These calculated values have been blurred a little, so none is exact

approximate HSE06 run on 4H-silicon carbide (#186), Ga_Si–v_Si pair (remark: Ga_Si–v_Si(0) can rearrange into a lower defect; Ga_Si–v_Si(-1) can rearrange into a lower defect; Ga_Si–v_Si can rearrange into a lower defect) finished: charge-state transition level (−1/0) under the CBM = 2.53 eV
approximate HSE06 run on HfO2 (hafnium dioxide) (#29), C_O–Y_Hf pair finished: charge-state transition level (−2/−1) under the CBM = 2.76 eV
approximate HSE06 run on wurtzite GaN (P63mc), S on N's site next to a vacancy of Ga (remark: S_N–v_Ga can rearrange into a lower defect) finished: charge-state transition level (−2/−1) under the CBM = 1.55 eV